# ML estimates for possibly hypothetical materials

With ML-r²SCAN+U and HSE06, we obtain for tetragonal Cd2(SbO4)F (P-4m2, No. 115) an electronic permittivity of 3.55.
Calculations on triclinic HoMn(SeO3)2Cl (P-1, No. 2) with ML-r²SCAN+U and HSE06 yield an electronic permittivity of 3.31.